According to ML-r2SCAN+rVV10, the (2-12) surface of PSbO5 (P-1) has a surface energy of 1.18 J/m2.
According to ML-r2SCAN+rVV10, the (11-1) surface of Bi5In2S12 (C2/m) has a surface energy of 0.34 J/m2.
According to ML-DFT (r2SCAN), the (210) surface plane of Mn-Au compound MnAu4 (#87) has a surface energy of 1.13 J/m2.
According to ML-DFT (r2SCAN), the (11-20) surface plane of CdLa3AlS7 (cadmium lanthanum aluminum sulfide) (#173) has a surface energy of 0.74 J/m2.
At the ML-r2SCAN+rVV10 level, the (111) surface of MgV7Ag (C222) shows a surface energy of 2.27 J/m2.
According to ML-DFT (r2SCAN), the (010) surface of HfGe2O6 (Pbcn) has a surface energy of 1.38 J/m2.
At the ML-DFT (r2SCAN) level, the (210) surface plane of CaB3O6H (#33) shows a surface energy of 0.79 J/m2.
At the ML-DFT (r2SCAN) level, the (311) surface plane of Ta-Nb-Rh compound TaNb2Rh3 (#65) shows a surface energy of 2.45 J/m2.
At the ML-DFT (r2SCAN) level, the (100) surface plane of Y3Sb4Ge13 (#223) shows a surface energy of 0.56 J/m2.
At the ML-r2SCAN+rVV10 level, the (11-20) surface plane of ordered Ba0.5Sr0.5Se0.5S0.5 (#160) shows a surface energy of 0.79 J/m2.
At the ML-DFT (r2SCAN) level, the (001) surface of Ru2AuP2 (I4/mmm) shows a surface energy of 0.87 J/m2.
According to ML-DFT (r2SCAN), the (213) surface plane of AuCdAs (gold cadmium arsenide) (#139) has a surface energy of 0.51 J/m2.